Q: What does ML-HSE06 give for Va_Ga in AgCd₂GaTe₄ (I4̄2m, No. 121) (remark: further charges may be stable)?
A: The transition level above valence band (0/-1) is 0.45 eV.

Q: What does ML-DD-RSH-CAM give for Va_S in CuMg₂BiS₄ (I4̄2m, No. 121) (remark: further charges may be stable)?
A: The transition level above valence band (0/-1) is 2.37 eV.

Task: estimate the ML-HSE06 result for Va_Y in Y₉Ga₅S₂₁ (P6₃, No. 173) (remark: further charges may be stable).
Answer: transition level above valence band (0/-1) 0.83 eV

Task: estimate the ML-HSE06 result for Br_O in palladium nitrate (P2₁/c, No. 14) (remark: further charges may be stable).
Answer: transition level above valence band (0/-1) 2.21 eV